{"formula": "Al5In7Hg3Te12S9", "sg": "#4", "xc": "ML-hybrid DFT (HSE06)", "predicted band gap [eV]": 1.80}
{"formula": "Eu2GeO5(100)", "sg": "#14", "xc": "ML-RPBE", "RPBE ΔE_ads(*C) [eV]": 4.15}
{"formula": "Ba2AgIO6", "sg": "#139", "xc": "ML-DFT (r2SCAN)", "predicted band gap [eV]": 0.60}
{"formula": "indium(001)/monolayer phosphorene junction", "xc": "ML-r2SCAN+rVV10 with HSE06 band edges", "remark": "this method failed a lab check", "electron barrier height [eV]": 0.35}